| compound | space group | system | functional | remark | result |
|---|---|---|---|---|---|
| InVO4 (011) covered by MgB2 (10-11) | - | - | ML-r²SCAN+rVV10 | this method failed a lab check | work of separation 2.01 J m-2 |
| Pd6SiB | Pmc21, orthorhombic | - | ML-r²SCAN | - | bare plasma frequency ω_pl 3.96 eV |
| ScCs3Ge2B2(001) | Pnma, orthorhombic | - | ML-r²SCAN | - | ionisation energy 1.89 eV |
| FeNi9Li6O20 | P-1, triclinic | - | ML-HSE06 | - | high-frequency dielectric constant ε_∞ 5.93 |
| MgBeSi2P4 | I-4, tetragonal | phosphorus monovacancy (VP) | ML-r²SCAN with HSE06 band edges | further charges may be stable | (0/−) charge transition level above the VBM 1.46 eV |
| Cd4SeS3 | R3m, rhombohedral | bromine substituting for sulfur (BrS) | ML-r²SCAN+rVV10 with HSE06 band edges | further charges may be stable | (0/−) charge transition level above the VBM 2.10 eV |
| SnB2Se4 | I-42m, tetragonal | T = 300 K | ML-r²SCAN | - | k_L (no isotope scattering) 2.44 W m⁻¹ K⁻¹ |
| Al2Ge | P-3m1 | (10-12) surface | ML-r²SCAN | - | electron work function 4.20 eV |
| ML phosphorene on a Ru (10-10) electrode | - | - | ML-r²SCAN+rVV10 with HSE06 band edges | this method failed a lab check | electron Schottky barrier 0.58 eV |
| C2H6N4O4PAg | Fdd2 | - | ML-r²SCAN+rVV10 | without LO-TO splitting | highest phonon wavenumber at q = 0 (without LO–TO splitting) 3608 cm⁻¹ |
| WY2N4 | P-1, triclinic | - | ML-r²SCAN, quasi-harmonic to first order | - | α_V/3 at 300 K (r2SCAN) 6.2 ppm/K |
| a-Ga41.4O51.6N7 | - | - | an ML model of a learned potential | - | mass density (ρ) 4.32 g/cm^3 |